compound; functional; remark; ΔE_f [eV/atom]
melt-quenched amorphous Si0.83Al0.1Ta0.07O0.89N0.73; ML-r²SCAN+rVV10; a learned potential made the glass; -2.05
melt-quenched amorphous ZrO2-La2O3-Ta2O5 (18 mol% La2O3 and 15.3 mol% Ta2O5, balance ZrO2); ML-r²SCAN+rVV10; a learned potential made the glass; -3.58
melt-quenched amorphous Te52Se24Ge20Ag4; ML-r²SCAN+rVV10; a learned potential made the glass; 0.00
amorphous Zr56Al21Y18Ti5 oxide; ML-r²SCAN+rVV10; a learned potential made the glass; -3.61
melt-quenched amorphous S47Sn26Te19Ga8; ML-r²SCAN+rVV10; a learned potential made the glass; -0.30
melt-quenched amorphous Se82Te11Sb7; ML-r²SCAN+rVV10; a learned potential made the glass; 0.07
melt-quenched amorphous Ta58S22Sb15Si5; ML-r²SCAN+rVV10; a learned potential made the glass; -0.34
melt-quenched amorphous Si0.74N0.26 (density 2.467 g/cm³); ML-r²SCAN+rVV10; a learned potential made the glass; -0.27